Machine-learning estimates, not calculations

Formula & Functional & Remark & Work of interfacial separation [J m-2] \\
\hline
Fm-3m Ag(100) on I-42d ZnGeP2(100) & estimated r²SCAN+rVV10 & this method failed a lab check: work of separation & 1.24 \\